Q: What does ML-HSE06 give for an O_{Se} center in BaCuScTe2Se (space group Cmcm, orthorhombic) (remark: further charges may be stable)?
A: The trap level Et − Ev (0/-) is 1.3 eV.

Q: What does ML-DD-RSH-CAM give for Pt on Tb's site in TbSF (space group P4/nmm) (remark: further charges may be stable; 4f levels left out)?
A: The trap level Et − Ev (0/-) is 1.3 eV.